# Predictions of a model fitted to DFT for possibly hypothetical materials (not calculations)

| compound | functional | remark | Young's modulus [GPa] |
|---|---|---|---|
| germanium-selenium-sulfur glass (30 at.% Ge, 41 at.% Se and 29 at.% S) | ML-r2SCAN+rVV10 | a learned potential made the glass | 14.0 |
| amorphous In53Ti47 oxide | ML-r2SCAN+rVV10 | a learned potential made the glass | 113 |
| Al34.5B9.2O38.3N18 glass | ML-r2SCAN+rVV10 | a learned potential made the glass | 167 |
| La/Zr-doped TiO2 glass (8 cation % La and 7 cation % Zr) | ML-r2SCAN+rVV10 | a learned potential made the glass | 121 |
| non-crystalline aluminum-yttrium-boron (77 at.% Al, 6 at.% Y and 17 at.% B) | ML-r2SCAN | a learned potential made the glass; the modulus is about 15% above a fully relaxed glass's | 96 |
| amorphous Ta54Nb31Al15 oxide | ML-r2SCAN+rVV10 | a learned potential made the glass | 82 |
| Ge31.4B4.7O51.7N12.1 glass | ML-r2SCAN+rVV10 | a learned potential made the glass | 60 |
| amorphous Hf43Zr31Ti26 oxide | ML-r2SCAN+rVV10 | a learned potential made the glass | 139 |
| amorphous Hf72Y14Ti14 oxide | ML-r2SCAN+rVV10 | a learned potential made the glass | 142 |
| Si-B-Hf-O glass (cation ratio Si:B:Hf = 62:23:15) | ML-r2SCAN+rVV10 | a learned potential made the glass | 58 |
| amorphous Mg13Te82Se5 | ML-r2SCAN+rVV10 | a learned potential made the glass | 21.7 |
| In-Al-Sn-O glass (cation ratio In:Al:Sn = 59:21:20) | ML-r2SCAN+rVV10 | a learned potential made the glass | 118 |